Properties predicted by machine learning for possibly hypothetical materials (not calculations)

With ML-r2SCAN, we obtain for CaMgPd in #129 a cohesive energy with SOC of 3.20 eV atom⁻¹.
Calculations on Ca4As2Te in I-42d with ML-r2SCAN+rVV10 yield an energy separation between the two highest valence bands of 0.001 eV.
With ML-r2SCAN + spin-orbit coupling, we obtain for K5AsS in #123 a valence-band spin splitting of 0.00 meV.
Calculations on PrPdAuZn in #160 with ML-r2SCAN yield a figure of merit ρλ along the optimal transport axis of 11.6 ×10⁻¹⁶ Ω m².
With ML-r2SCAN shifted to the HSE06 gap, we obtain for Na3Ce2YO6 in #12 an ideal PCE at 0.5 μm absorber thickness (direct transitions only) of 5.9 %.
Calculations on LaPdRhGe2 in #7 with ML-r2SCAN yield an imaginary part of the interband dielectric function at 3 eV of 10.0.
Calculations on potassium gadolinium double tungstate in #1 with ML-HSE06 yield a n of 1.93.
Calculations on V2AlC on Ge(001) with ML-r2SCAN with HSE06 band edges (remark: this method failed a lab check) yield a Schottky barrier to the valence band of 0.13 eV.
Calculations on Tl9V3In2S15 in #162 with ML-HSE06 yield a predicted band-gap energy (incl. SOC) of 2.04 eV.
Calculations on AlPTeS3 in #1 with ML-r2SCAN + spin-orbit coupling yield a valence-band spin splitting of 11.31 meV.
Calculations on tetragonal BaO2(001) with a tetragonal LiOH(001) overlayer with ML-r2SCAN+rVV10 yield an interfacial dipole shift of -0.82 eV.
With ML-PBEsol, we obtain for Co8Ni3Sb4Pt8C in #8 a mass density of 13.7 g/cc.